Estimates, from a fitted model

Importantly, the ML-estimated volume per atom of Cs1 F6 Pa1 is 18.90 Å³.

CuGe3TlU is known to have a room-temperature ML-estimated average volume per atom of 20 Å³ per atom.